{"formula": "NaMoGeSe5", "sg": "C2/c", "xc": "ML-r²SCAN+U", "mean electron mass [electron masses]": 0.66}
{"formula": "C6H6Al2O4F2", "sg": "P-1", "xc": "ML-r²SCAN+rVV10", "mean electron mass [electron masses]": 4.3}
{"formula": "Ca3As2", "sg": "#62", "xc": "ML-r²SCAN+rVV10", "mean electron mass [electron masses]": 0.64}
{"formula": "CdZnHfS4", "sg": "#74", "xc": "ML-r2SCAN", "mean electron mass [electron masses]": 0.31}